Machine-learning estimates, not calculations

Crystal  Symmetry  Case  Theory  Result
monoclinic HfO2  -  Na–In defect pair (Na_Hf–In_Hf)  ML-predicted HSE06  pair binding energy for Fermi level at the host's own trapped hole's level (> 0 is attractive) 0.38 eV
4H-SiC  -  Fe–Cl defect pair (Fe_i–Cl_C)  ML-estimated HSE06  pair binding energy for (Cl_C–Fe_i)^{3+} formed from Cl_C^{2+} + Fe_i^{+} (> 0 is attractive) -0.11 eV
wurtzite GaN  -  N–Ba defect pair (N_Ga–Ba_Ga)  ML-estimated HSE06  pair binding energy for neutral defects (> 0 is attractive) 2.57 eV
alpha-Al2O3  R-3c  Sn on Al's site next to interstitial O  ML-predicted HSE06  pair binding energy for neutral defects (> 0 is attractive) 2.04 eV
wurtzite AlN  -  Be–As defect pair (Be_i–As_N)  ML-HSE06  pair binding energy for (As_N–Be_i)^{4+} formed from As_N^{2+} + Be_i^{2+} (> 0 is attractive) -1.25 eV
bixbyite In2O3  -  Ti–Mo defect pair (Ti_In–Mo_In)  ML-predicted HSE06  pair binding energy for (Mo_In–Ti_In)^{2+} formed from Mo_In^{+} + Ti_In^{+} (> 0 is attractive) -0.29 eV